Rough figures, taken from calculations and perturbed at random.

The approximate HSE value of the transition level below conduction band (0/-1) for Mg on In's site next to a vacancy of P in zinc-blende InP (F-43m) (remark: at or just beyond a band edge in HSE06) is 0.16 eV.
Question: For Be_In in cubic diindium trioxide, what is the transition level above valence band (0/-1) in approximate r²SCAN? Answer: 0.3 eV.
Approximate r2SCAN with HSE06 band edges puts the electron barrier for an YZn/4H-SiC(000-1) Schottky junction (remark: this method failed its lab check) at 2.56 eV.
The entry for Na on Ca's site next to Y on Ca's site in CaF2 (Fm-3m) records the approximate HSE metastable transition level above valence band (0/-1) as 9.45 eV.
In the case of sample 4 of the contact of amorphous Ti0.33(Si,Ge)0.67 on Si0.5Ge0.5 with Ge replaced by S at plane 4, site 3 (1 Ge and 3 Si neighbours), the segregation energy from the bulk from approximate HSE06 with spin–orbit coupling is about -0.7 eV.
With approximate HSE, the transition level below conduction band (0/-2) for Ti_Hf-H_i in m-hafnium(IV) oxide is about 1.13 eV.
